Machine-learning estimates, not calculations

tetragonal CuAu(110) on top of cubic YMg(110) / ML-estimated r2SCAN+rVV10 / interface separation energy: 2.98 J/m2
orthorhombic Cu2SnTe3(010) on top of orthorhombic SrZrO3(010) / ML-estimated r2SCAN+rVV10 (remark: this method failed a lab check: work of separation) / interface separation energy: 0.47 J/m2
Pm-3m RuAl(110) on P213 CoSi(111) / ML-estimated r2SCAN+rVV10 / interface separation energy: 4.2 J/m2
cubic Na2Se(110) on top of cubic K2PtCl6(100) / ML-estimated r2SCAN+rVV10 / interface separation energy: 0.41 J/m2
pyrochlore Bi2Ru2O7(100) on top of tetragonal MoO2(001) / ML-estimated r2SCAN+rVV10 / interface separation energy: 2.55 J/m2
cubic Sc3InN(110) on top of chalcopyrite AgAlTe2(101) / ML-estimated r2SCAN+rVV10 (remark: this method failed a lab check: work of separation) / interface separation energy: 1.83 J/m2
Fd-3m LaRh2(111) on R-3m Ba3P2O8(0001) / ML-estimated r2SCAN+rVV10 (remark: this method failed a lab check: work of separation) / interface separation energy: 1.26 J/m2
CuAu-type NbIr(101) on top of tetragonal AlGaAs2(112) [zincblende (110)] / ML-estimated r2SCAN+rVV10 (remark: this method failed a lab check: work of separation) / interface separation energy: 2.38 J/m2
tetragonal HfH2(112) on top of cubic CoSi2(111) / ML-estimated r2SCAN+rVV10 / interface separation energy: 2.85 J/m2
cubic LaRu2(111) on top of cubic YMg(110) / ML-estimated r2SCAN+rVV10 / interface separation energy: 2.14 J/m2
orthorhombic HfTe5(010) on top of D03-ordered Fe3Al(111) / ML-estimated r2SCAN+rVV10 / interface separation energy: 1.87 J/m2
Fm-3m KF(100) on F-43m HfPdSn(110) / ML-estimated r2SCAN+rVV10 / interface separation energy: 0.8 J/m2